Surrogate-model predictions

Task: estimate the ML-predicted r2SCAN+rVV10 result for Pnma PtSi(011) on C2/c Cu6Sn5(001).
Answer: work of separation 2.07 J/m²

Q: What does ML-predicted r2SCAN+rVV10 give for Mg(0001) on TaB(111) (CrB structure) (remark: this method has passed no lab check, and failed one on pairs that react)?
A: The work of separation is 2.54 J/m².

Task: estimate the ML-predicted r2SCAN+rVV10 result for Fm-3m GdSb(100) on I41/amd Sn(100).
Answer: work of separation 1.06 J/m²

Q: What does ML-predicted r2SCAN+rVV10 give for R-3m AgScO2(01-12) grown on P-3m1 MgBr2(0001)?
A: The work of separation is 0.33 J/m².

Q: What does ML-predicted r2SCAN+rVV10 give for Cmcm ZrSi(001) grown on I-42d CaGeN2(100) (remark: this method failed a lab check: work of separation)?
A: The work of separation is 2.67 J/m².

Q: What does ML-predicted r2SCAN+rVV10 give for Pm-3m Ni3Si(110) grown on P-3m1 BaMg2As2(0001) (remark: this method failed a lab check: work of separation)?
A: The work of separation is 2.33 J/m².

Q: What does ML-predicted r2SCAN+rVV10 give for Cmc21 BaZnF4(010) grown on C2/m Ga2O3(100)?
A: The work of separation is 0.66 J/m².

Q: What does ML-predicted r2SCAN+rVV10 give for P63/mmc Re(0001) grown on Fd-3m SrPd2(111)?
A: The work of separation is 2.64 J/m².

Q: What does ML-predicted r2SCAN+rVV10 give for Cmce CoGe2(110) on I4/mcm CoSn2(110)?
A: The work of separation is 2.3 J/m².

Task: estimate the ML-predicted r2SCAN+rVV10 result for the Cu(001)/Mo-terminated Mo3Si(001) interface (remark: this method has passed no lab check, and failed one on pairs that react).
Answer: work of separation 3.66 J/m²

Task: estimate the ML-predicted r2SCAN+rVV10 result for Im-3m Mo(100) grown on I41/amd WB(112).
Answer: work of separation 5.55 J/m²

Task: estimate the ML-predicted r2SCAN+rVV10 result for R-3m AgInO2(01-12) grown on Fm-3m Na2Se(110).
Answer: work of separation 0.91 J/m²